Neural-network predictions for known or invented materials.

ML-r²SCAN gives Sr3P3O10Cl in Pnma a heat of formation of -3.00 eV atom⁻¹.